Estimates for ideal, clean interfaces

Task: estimate the ML-predicted r2SCAN+rVV10 result for tetragonal V$_5$Si$_3$(110) on top of tetragonal Nb$_4$O$_5$(100).
Answer: work of separation W$_{sep}$ 4.09 J/m^2

Q: What does ML-predicted r2SCAN+rVV10 give for orthorhombic W$_2$C(101) on top of AlB2-type ThNi$_2$(10$\bar{1}$0)?
A: The work of separation W$_{sep}$ is 5.16 J/m^2.

Task: estimate the ML-predicted r2SCAN+rVV10 result for Cu(111) in contact with Mg-terminated MgB$_2$(0001) (remark: this method has passed no lab check, and failed one on pairs that react).
Answer: work of separation W$_{sep}$ 2.82 J/m^2

Q: What does ML-predicted r2SCAN+rVV10 give for hexagonal Ru$_2$B$_3$(10$\bar{1}$0) on top of cubic CdS(110) (remark: this method failed a lab check: work of separation)?
A: The work of separation W$_{sep}$ is 1.55 J/m^2.

Task: estimate the ML-predicted r2SCAN+rVV10 result for P63/m Ba4Ta2O9(0001) on 4H SiC(10-10).
Answer: work of separation W$_{sep}$ 0.9 J/m^2

Task: estimate the ML-predicted r2SCAN+rVV10 result for hexagonal Cr$_2$AlC(0001) on top of orthorhombic TiGe$_2$(111).
Answer: work of separation W$_{sep}$ 3.88 J/m^2

Q: What does ML-predicted r2SCAN+rVV10 give for tetragonal TiH$_2$(112) on top of monoclinic Ga$_2$Se$_3$(010) (remark: this method failed a lab check: work of separation)?
A: The work of separation W$_{sep}$ is 1.28 J/m^2.

Q: What does ML-predicted r2SCAN+rVV10 give for hexagonal Co(10$\bar{1}$1) on top of marcasite-type NiSb$_2$(110)?
A: The work of separation W$_{sep}$ is 3.04 J/m^2.

Task: estimate the ML-predicted r2SCAN+rVV10 result for Ti(0001) on V-ended V3Si(001) (A15 structure) (remark: this method has passed no lab check, and failed one on pairs that react).
Answer: work of separation W$_{sep}$ 4.44 J/m^2

Q: What does ML-predicted r2SCAN+rVV10 give for Fm-3m Rh(100) on Ima2 Ba2In2O5(100) (remark: this method failed a lab check: work of separation)?
A: The work of separation W$_{sep}$ is 2.47 J/m^2.

Task: estimate the ML-predicted r2SCAN+rVV10 result for Fm-3m Co2MnAl(100) on P-3m1 TiS2(0001) (remark: this method failed a lab check: work of separation).
Answer: work of separation W$_{sep}$ 2.2 J/m^2

Q: What does ML-predicted r2SCAN+rVV10 give for orthorhombic YSi(010) on top of cubic YbHg(110)?
A: The work of separation W$_{sep}$ is 1.69 J/m^2.